Crystal, Space group, System, Theory, Remark, Result
Fe₃NiN₃Cl₉O₃₆, P-4, -, ML-r2SCAN+U, without LO-TO splitting, highest optical phonon frequency at Γ 1519 cm-1
Y₂Nb₂CuAs₂O₁₄, I4₁/a, -, ML-PBE0, -, estimated band gap 4.61 eV
LuTaO₄ on a GaN substrate, -, -, ML-r2SCAN with hybrid band edges, a learned potential made the glass; this method failed a lab check, conduction band offset E_c(LuTaO₄) − E_c(GaN) 1.62 eV
Bi8Sb, P-3m1, -, ML-r2SCAN, -, estimated band gap 0.00 eV
NaAlGeSiP₄(100) surface, I-4, -, ML-r2SCAN+rVV10, -, ionisation energy 5.06 eV
TcAu(110) surface, P4/nmm, -, ML-PBEsol, -, electron work function 5.00 eV
C₁₆H₁₉NO, P-1, -, ML-r2SCAN+rVV10, -, m_e* 6.3 m_0
KPO₃(010) surface, P2₁2₁2₁, from the bulk band edges, ML-r2SCAN, -, ionisation energy 7.61 eV
IrO₂ contact to ZnO(000-1), -, -, ML-r2SCAN with HSE06 band edges, this method failed a lab check, n-type SBH 1.14 eV
Ir(111)/MoSi-terminated A15-type Mo₃Si(001) interface, -, -, ML-r2SCAN+rVV10, this method failed a lab check, separation work 4.79 J m-2
PdBi2 on O-terminated diamond(111), -, -, ML-r2SCAN, -, interfacial energy γ -1.83 J m-2
TiAl2, Fd-3m, (100) surface, ML-r2SCAN, -, hydrogen adsorption energy calculated with the r²SCAN functional -0.67 eV
amorphous Ta₀.₇₄Sc₀.₂₆O₂.₂₄, -, -, ML-r2SCAN+rVV10, a learned potential made the glass, ΔE_f -3.21 eV/atom
Ni₂Nb₂O₇, P2₁/c, "Ni_Nb–Nb_Ni double antisite, charge: 0", ML-r2SCAN+U, -, close anti-site pair energy 1.70 eV
CuTe₆Mo₂O₂₁, P2₁, -, ML-r2SCAN+U, -, B_0 49.1 GPa
Ba3CeMnS6, R-3c, "Ba on Ce's site, in the growth that favours it most", ML-r2SCAN with HSE06 band edges, further charges may be stable, defect formation enthalpy with the Fermi energy at midgap 1.66 eV